ML-r2SCAN+rVV10 gives Fe3Se4 in I4_1 (remark: without LO-TO splitting) an ω_max(Γ) of 268 1/cm. ML-r2SCAN+rVV10 predicts that Rb2SiSe4 in C2/m (remark: without LO-TO splitting) has an ω_max(Γ) of 504 1/cm. ML-r2SCAN+U+rVV10 gives KMnBr3 in Pnma (remark: without LO-TO splitting) an ω_max(Γ) of 214 1/cm. ML-r2SCAN predicts that Ce6Hg5 in C2/m (remark: without LO-TO splitting) has an ω_max(Γ) of 131 1/cm. ML-r2SCAN predicts that Sc3Ga5O12 in Ia-3d (remark: without LO-TO splitting) has an ω_max(Γ) of 780 1/cm. ML-r2SCAN predicts that KTaS2 in P63/mmc (remark: without LO-TO splitting) has an ω_max(Γ) of 405 1/cm. ML-r2SCAN gives MgGe(PO4)2 in C2/m (remark: without LO-TO splitting) an ω_max(Γ) of 1220 1/cm. ML-r2SCAN+U gives CoTiSc2O6 in P2_1/c (remark: without LO-TO splitting) an ω_max(Γ) of 702 1/cm. ML-r2SCAN gives H2Si2O3 in Ccc2 (remark: without LO-TO splitting) an ω_max(Γ) of 2367 1/cm. ML-r2SCAN predicts that K6Ir2O9 in Cm (remark: without LO-TO splitting) has an ω_max(Γ) of 794 1/cm. ML-PBEsol+U predicts that K5MnZrNbO5F6 in P4 (remark: without LO-TO splitting) has an ω_max(Γ) of 778 1/cm. ML-r2SCAN gives TiGe2O6 in Pmna (remark: without LO-TO splitting) an ω_max(Γ) of 919 1/cm.